## GaMo6Te6 in C2/m
ML-r2SCAN+rVV10 results
resistivity–mean free path product along the worst axis: 173 ×10⁻¹⁶ Ω m²

## TaCrH in P3m1
ML-r2SCAN meta-GGA results
resistivity–mean free path product along the worst axis: 22.5 ×10⁻¹⁶ Ω m²

## MgPdY4 in P-1
ML-r2SCAN meta-GGA results
resistivity–mean free path product along the worst axis: 42.3 ×10⁻¹⁶ Ω m²

## Mg3Ir8Ga in R3m
ML-r2SCAN meta-GGA results
resistivity–mean free path product along the worst axis: 15.0 ×10⁻¹⁶ Ω m²